# Surrogate-model predictions for materials that may not exist

When P63/mmc TaS2(0001) on F-43m GaSb(110) is calculated with ML-r2SCAN+rVV10 with HSE06 band edges (remark: this method failed a lab check), the electron barrier is 0.66 eV.
We ran ML-r2SCAN+rVV10 on TaB4 (Pnnm) and found that its bulk modulus is 284 GPa.
We ran ML-r2SCAN meta-GGA on Ba₂PdAuAl₄ (No. 38) and found that its shear modulus is 29.4 GPa.
We ran ML-r2SCAN+rVV10 with HSE06 band edges on Na(100) [Im3̄m] deposited on Hf₂N₂S(0001) [P3̄m1] (remark: this method failed a lab check) and found that its electron barrier is -0.29 eV.
When BeAl2GeN4 (Cm) is calculated with ML-G0W0 with spin-orbit coupling, the predicted band gap is 5.67 eV.
We ran ML-r2SCAN meta-GGA on Nb₂Al₁₃Pd₈ (No. 156) and found that its shear modulus is 66 GPa.
We ran ML-r2SCAN meta-GGA on amorphous La63Ta13Nb12Ti12 oxide (remark: a learned potential made the glass) and found that its static dielectric constant is 23.9.
We ran ML-r2SCAN, without spin-orbit coupling, over all directions on Li5TcN4 (Pmmn) and found that its mean electron mass is 1.92 m_e.
When the (110) face of Ag₂HgZn₂ (No. 127) is calculated with ML-r2SCAN+rVV10, the work function is 4.41 eV.
We ran ML-r2SCAN+rVV10 on melt-quenched amorphous gallium-hydrogen (58 at.% Ga and 42 at.% H, density 1.579 g/cm³) (remark: a learned potential made the glass) and found that its Young's modulus is 45.9 GPa.
When the (310) face of cesium ferrate (No. 227) is calculated with ML-r2SCAN meta-GGA, the adsorption energy of H by r2SCAN is -1.48 eV.
When (N2H6)2(N2H5)2(P6O18) (P-1) is calculated with ML-r2SCAN+rVV10, the predicted band gap is 5.87 eV.
When melt-quenched amorphous Al₂₂.₉Hf₉.₄La₈.₆O₄₅.₆N₁₃.₆ is calculated with ML-r2SCAN with HSE06's shift (remark: a learned potential made the glass; this method failed a lab check), the predicted Tauc gap is 4.33 eV.
When melt-quenched amorphous Si₃₆.₃Al₁.₁O₃₉.₄N₂₃.₂ is calculated with an ML model of a learned potential, the density is 2.60 g/cm³.
When Pd₃NiZn₄ (No. 139) is calculated with ML-r2SCAN meta-GGA, the plasma frequency is 6.58 eV.
When P-43m Cu3VS4(110) on P63/mmc SrCuAs(10-10) is calculated with ML-r2SCAN+rVV10 (remark: this method failed a lab check), the work of separation is 1.08 J/m².
We ran ML-r2SCAN with HSE06's shift on melt-quenched amorphous Al₂₇.₇Ga₈.₉Si₆O₃₈.₅N₁₈.₉ (remark: a learned potential made the glass; this method failed a lab check) and found that its predicted Tauc gap is 4.19 eV.
When GeAs₂S₆ (No. 146) (at 300 K) is calculated with ML-r2SCAN meta-GGA, the isotopically pure lattice thermal conductivity is 4.7 W/(m K).
We ran ML-r2SCAN meta-GGA on TiNbPdAu (No. 99) and found that its phonon-limited resistivity at 300 K is 17.5 μΩ cm.
When LaSn₃ in contact with 3C-SiC(110) is calculated with ML-r2SCAN meta-GGA, the interface energy is 1.97 J/m².
When In0.375Ga0.625P/In0.3125Al0.6875As0.25P0.75 on GaSb(001) is calculated with ML-HSE06 + SOC (remark: this method failed a lab check), the hole barrier from the first layer into the second is 0.24 eV.
We ran ML-r2SCAN meta-GGA on Cs2ZnCdPd2F10 (Pc) and found that its mean lattice thermal conductivity with one isotope of each element at 300 K by the Boltzmann equation in r2SCAN is 0.71 W/(m K).
When a-Al₀.₇₂Sr₀.₁₇Si₀.₁₁OxNy (N/(N+O) = 0.1) is calculated with ML-r2SCAN+rVV10 (remark: a learned potential made the glass), the density is 3.27 g/cm³.
When Ca12Zn3Co3Ni2Ir7 (P3m1) is calculated with ML-r2SCAN meta-GGA, the plasma frequency is 2.10 eV.